Q: What does ML-DFT-HSE06 give for the (101) facet of Sc4N2Se3 (space group C2/c, No. 15) (from the bulk band edges)?
A: The ionisation energy is 5.36 eV.

Q: What does ML-DFT-r2SCAN give for neutral V(Cr) in magnesium chromate (space group P2/c, No. 13) (chromium chemical potential at its upper limit)?
A: The defect formation enthalpy ΔHf is 10.93 eV.

Task: estimate the ML-DFT-HSE06 result for ZnGa2GeP4 (space group I-42m, No. 121).
Answer: ΔHf -0.41 eV atom⁻¹

Task: estimate the ML-DFT-r2SCAN result for PrB2O4F (space group P-1).
Answer: total (electronic + ionic) dielectric constant 9.3

Task: estimate the ML-r²SCAN+rVV10 result for I4/mmm SrO2(001) covered by P-3m1 PtSe2(0001) (remark: this method failed a lab check).
Answer: work of separation 0.36 J m⁻²

Q: What does ML-r²SCAN+rVV10 give for amorphous Si64Ga36 oxynitride with 68% N (remark: a learned potential made the glass)?
A: The formation energy per atom is -1.39 eV atom⁻¹.

Q: What does ML-r²SCAN+rVV10 give for Li2PbSnBi5Sb (space group Cm, No. 8)?
A: The estimated band gap is 0.00 eV.

Task: estimate the ML-r²SCAN+rVV10 with HSE06 band edges result for AgMg(110) on ZrO2(−111) (baddeleyite structure).
Answer: n-type SBH 0.99 eV

Q: What does ML-DFT-r2SCAN give for Zr6CoAl2 (space group P-62m)?
A: The ΔHf is -0.33 eV atom⁻¹.

Task: estimate the ML-r²SCAN+rVV10 result for Pt(001) on TiSi-ended Ti5Si3(10−11) (Mn5Si3 structure) (remark: this method failed a lab check).
Answer: work of separation 5.31 J m⁻²

Task: estimate the ML-DFT-r2SCAN result for NaBa3Ir2O9 (space group P6_3/mmc, No. 194).
Answer: modulus of rigidity (G) 38.8 GPa

Task: estimate the ML-DFT-r2SCAN result for the (001) facet of Ti5Bi (space group Cmmm, No. 65).
Answer: work function 3.78 eV

Task: estimate the ML-DFT-HSE06 result for YP2O6F (space group C2/c, No. 15).
Answer: electronic part of the relative permittivity (εel) 2.46

Task: estimate the ML-r²SCAN+rVV10 with HSE06 band edges result for I4/mcm W5Si3(110) on Pnma CaSnO3(010) (remark: this method failed a lab check).
Answer: n-type SBH 0.82 eV

Task: estimate the ML-r²SCAN+rVV10 result for Cs2HfCl5F (space group I4mm, No. 107).
Answer: ΔHf -2.62 eV atom⁻¹

Q: What does ML-DFT-r2SCAN give for amorphous Si15Hf14.7Ti3.7O66.7 (remark: a learned potential made the glass)?
A: The dielectric constant κ (static) is 10.0.